## LiNiMn4O8 (I-4)
ML-r2SCAN+U results
energy of formation: -1.92 eV per atom

## Ti₂₇.₃Bi₄W₂O₆₆.₇ glass
ML-r2SCAN+rVV10 results
remark: a learned potential made the glass
Young's modulus: 105 GPa

## monoclinic GeSe₄Sn₃ (No. 6)
ML-r2SCAN+rVV10 results
mean electron mass: 0.273 electron masses

## tetragonal AgGaSe₄Zn₂ (No. 121), Hᵢ center, under the most favorable growth conditions for the defect
ML-r2SCAN with HSE06 band edges results
remark: further charges may be stable
formation energy with Fermi level in mid gap: 1.63 eV